Estimated by a model fitted to DFT

ZnAl2S4(100) on a K2PtCl4(001) substrate; ML-estimated r2SCAN+rVV10; work of separation 0.3 J m-2
PdAs2(110) on a Pt(110) substrate; ML-estimated r2SCAN+rVV10; work of separation 3.2 J m-2
Pd(110) on a TiTc(111) substrate; ML-estimated r2SCAN+rVV10; work of separation 5.4 J m-2
B13C2(01-12) on a Sb2Te(0001) substrate; ML-estimated r2SCAN+rVV10; work of separation 1.6 J m-2
PtTe(0001) on a NbPd3(101) substrate; ML-estimated r2SCAN+rVV10; work of separation 2.5 J m-2
AlB2-type YSi2(10-11) on a Cr3C(011) substrate; ML-estimated r2SCAN+rVV10; work of separation 3.5 J m-2
Cmcm YSi(010) on I41/amd HfSiO4(100); ML-estimated r2SCAN+rVV10 (remark: this method failed a lab check: work of separation); work of separation 1 J m-2
SrRuO3(010) on a HfIr3(100) substrate; ML-estimated r2SCAN+rVV10; work of separation 4.7 J m-2
Nb2GaC(0001) on a RuP2(101) substrate; ML-estimated r2SCAN+rVV10 (remark: this method failed a lab check: work of separation); work of separation 4.6 J m-2
Pt3Ge2(101) on a MgTe(10-10) substrate; ML-estimated r2SCAN+rVV10 (remark: this method failed a lab check: work of separation); work of separation 0.9 J m-2
HfSiO4(100) on a ZnCl2(010) substrate; ML-estimated r2SCAN+rVV10; work of separation 0.9 J m-2
Fm-3m Ac(111) on Fm-3m NaBr(110); ML-estimated r2SCAN+rVV10 (remark: this method failed a lab check: work of separation); work of separation 0.5 J m-2
SrPd2(100) on a SrHfO3(001) substrate; ML-estimated r2SCAN+rVV10 (remark: this method failed a lab check: work of separation); work of separation 1.5 J m-2
P63/mmc Zr(10-11) on P-421c Pd4S(100); ML-estimated r2SCAN+rVV10; work of separation 4.6 J m-2
LaCrO3(100) on a BaF2(110) substrate; ML-estimated r2SCAN+rVV10; work of separation 0.9 J m-2